Values estimated by a neural network for real and hypothetical materials:

crystal  symmetry  system  functional  remark  result
Cs3BeTeCl2F7  #4  -  ML-r2SCAN  -  ε(0) 6.46
α-In2Se3 monolayer (tetrahedral In down)/Td-MoTe2 interface  -  -  ML-r²SCAN+rVV10  -  unrelaxed separation energy per unit area 0.24 J/m^2
K2Sr14Ge3Te9  #1  neutral Te vacancy defect, Te-rich regime  ML-r²SCAN+rVV10  -  defect formation energy 4.46 eV
Tl2WO4(011) slab  #2  -  ML-r2SCAN  -  VBM depth below vacuum 5.67 eV
cubic CdS(110) deposited on hexagonal BaNiO3(11-20)  -  -  ML-r²SCAN+rVV10 with HSE06 band edges  -  valence band discontinuity ΔE_v (positive if higher in CdS) 1.47 eV
Bi  R-3m  dilute Cu solute  ML-r²SCAN+rVV10  -  solution enthalpy referenced to the pure solute element 1.65 eV
V  #166  Ge as a dilute alloying solute  ML-r²SCAN+rVV10  -  solution enthalpy referenced to the pure solute element -1.30 eV
junction between Al0.375Ga0.625As and Al0.625Ga0.375As0.8125P0.1875, coherently strained to (001)-oriented GaAs  -  -  ML-HSE06+SOC  this method failed a lab check  conduction band discontinuity ΔE_c (positive if higher in Al0.625Ga0.375As0.8125P0.1875) -0.11 eV
Sr2MgMn3V2O12  #156  -  ML-r²SCAN+U and HSE06  -  ε(0) 22.0
Au6Ni25S27  #221  -  ML-r2SCAN  -  unscreened plasma frequency 1.69 eV
amorphous Al63Si37 oxynitride with 33% N  -  -  ML-r2SCAN  a learned potential made the glass  formation energy E_f -2.36 eV per atom
ScFePt2  #139  -  ML-r2SCAN  -  unscreened plasma frequency 5.06 eV